Surrogate-model predictions

When Mg on Si's site next to interstitial Na in α-quartz SiO2 (P3221) is calculated with surrogate HSE06, the binding energy (positive if they attract) (Mg_Si(-2) + Na_i(+1) → Mg_Si–Na_i(-1)) is 2.6 eV.

When Ga on Zn's site next to Sb on Zn's site in InGaZnO4 (P2/m) (an ordered alloy) is calculated with surrogate HSE06 (remark: shallow levels aren't counted), the transition level above valence band (+4/+2) is 1.71 eV.

We ran ML-HSE06 on the Cu_{i}–Bi_{Ge} pair in germanium-I (remark: shallow levels aren't counted) and found that its transition level above valence band (+2/0) is 0.61 eV.

When the V_{Ge}–Cl_{O} pair in quartz-type germanium(IV) oxide is calculated with ML-estimated HSE06, the binding energy (positive if they attract) (Cl_O(+1) + v_Ge(-1) → Cl_O–v_Ge(0)) is 4.48 eV.

When the H_{i}–Ta_{Si} pair in elemental silicon-I is calculated with ML-HSE06 (remark: shallow levels aren't counted), the transition level above valence band (+2/0) is 0.08 eV.

When Sr migration by the vacancy mechanism in SiC (F-43m) (3C, on C's site, paired with a vacancy of C, charge +2) is calculated with ML-r2SCAN, the migration barrier is 5.42 eV.

We ran ML-predicted HSE06 on the Lu_{Hf}–C_{O} pair in o-hafnium(IV) oxide (Pca21) and found that its binding energy (positive if they attract) (between neutral defects) is 2.88 eV.

We ran surrogate HSE06 on C on Al's site next to Ti on Al's site in wurtzite AlN (P63mc) and found that its binding energy (positive if they attract) (Fermi level at the conduction band's bottom) is 1.01 eV.

When the Zn_{In}–Si_{As} pair in CuAu-type InGaAs2 (ordered alloy phase) is calculated with ML-HSE06, the binding energy (positive if they attract) (Si_As(-1) + Zn_In(-1) → Si_As–Zn_In(-2)) is -0.48 eV.

We ran ML-HSE06 on the K_{i}–B_{Mg} pair in B1 magnesium monoxide and found that its binding energy (positive if they attract) (B_Mg(+1) + K_i(+1) → B_Mg–K_i(+2)) is 0.26 eV.

We ran ML-estimated HSE06 on the Na_{i}–V_{O} pair in A-type lanthanum sesquioxide and found that its binding energy (positive if they attract) (v_O(-2) + Na_i(+1) → v_O–Na_i(-1)) is 0.93 eV.

We ran surrogate HSE06 on the Se_{P}–B_{In} pair in zinc-blende indium monophosphide and found that its binding energy (positive if they attract) (B_In(0) + Se_P(+1) → B_In–Se_P(+1)) is 0 eV.

When V_{Ga}-mediated Be_{Ga} diffusion in zinc-blende gallium monophosphide (F-43m) (4- charge state) is calculated with surrogate r2SCAN, the migration barrier is 2.06 eV.

We ran ML-estimated HSE06 on the V_{O}–S_{O} pair in bixbyite diindium trioxide and found that its binding energy (positive if they attract) (S_O(0) + v_O(+2) → S_O–v_O(+2)) is 0.54 eV.

We ran ML-HSE06 on Be on Zr's site next to a vacancy of Zr in HfZrO4 (Pc) (an ordered alloy) and found that its binding energy (positive if they attract) (Be_Zr(-1) + v_Zr(0) → Be_Zr–v_Zr(-1)) is 1.44 eV.

When Ge on C's site next to Sc on C's site in C (Fd-3m) is calculated with ML-estimated HSE06, the binding energy (positive if they attract) (Fermi level at the conduction band's bottom) is -2 eV.